This document contains no calculations or measurements, only machine-learned estimates of what each named method would give. Some random noise has been added.

Density functional theory with ML-estimated r2SCAN puts the segregation energy (best interface site versus semiconductor bulk, negative values favour pile-up) for the YSb/Si(001) interface with Sb occupying one Si site (remark: an idealized interface) at about -2.0 eV.
In the ML-estimated r2SCAN description of one Fe atom in an interstitial position at the interface between ScIn3 and SiGe(001) (remark: an idealized interface), the segregation energy per atom (most stable interface position minus a position inside the semiconductor) is -2.3 eV.
In this work, the dopant segregation energy (best interface site relative to the semiconductor interior, negative if the interface is preferred) for Mg on the Si sublattice at the junction of Y and Si(110) (remark: an idealized interface) at the ML-estimated r2SCAN level is about -1.95 eV.
[ML-estimated r2SCAN] The solute segregation energy (energy with the dopant at its preferred interface site less that with it in the semiconductor) for In occupying one Ge site placed at the Au-on-Ge(110) interface (remark: an idealized interface) is about -0.8 eV.
The solute segregation energy (energy with the dopant at its preferred interface site less that with it in the semiconductor) obtained with ML-estimated r2SCAN for the ScPd/Ge(001) interface with the S-on-Ge substitution (remark: an idealized interface) is -3.9 eV.
The short answer is that the ML-estimated r2SCAN segregation energy (dopant energy at the best interface site minus that inside the semiconductor) for Ge at a site normally held by Si at the interface of Si(110) with an overlayer of LaGe (remark: an idealized interface) is -0.2 eV.
For interstitial Ni at the junction of CuAl and Si(111) (remark: an idealized interface), the ML-estimated r2SCAN segregation energy is about -1.75 eV.
Result for a substitutional S atom at an interface site in the LaZn4/Si(001) stack (remark: an idealized interface), ML-estimated r2SCAN level, dopant segregation energy (positive if the dopant prefers the semiconductor interior to every interface site): -3.6 eV.
Based on ML-estimated r2SCAN, the segregation energy (negative when the best interface site is more stable than a site inside the semiconductor) for the Al-on-Si substitution where NbH2 meets Si(110) (remark: an idealized interface) is estimated at about -1.1 eV.
If ML-estimated r2SCAN is used for an extra Sc atom between lattice sites at the boundary between Si(111) and a film of TiAl3 (D022) (remark: an idealized interface), the resulting segregation energy (dopant energy at the best interface site minus that inside the semiconductor) is -2.2 eV.
ML-estimated r2SCAN predicts the bulk-to-interface segregation energy for the Mn interstitial at the interface of Si(001) with an overlayer of VH2 (remark: an idealized interface) to be -2.9 eV.
In the case of the F_i defect at an interface site in the Mo3Ge (A15)/Si(001) stack (remark: an idealized interface), the interface segregation energy (lowest-energy interface site minus semiconductor bulk site) from ML-estimated r2SCAN is about -1.71 eV.
Applied to one Ga atom in place of a host Si atom at the junction of PdGa5 and Si(110) (remark: an idealized interface), ML-estimated r2SCAN gives the segregation energy per dopant atom as -0.9 eV.
Result for the ZrSi/Ge(111) interface with a single Cl interstitial (remark: an idealized interface), ML-estimated r2SCAN level, interface segregation energy: about -3.7 eV.
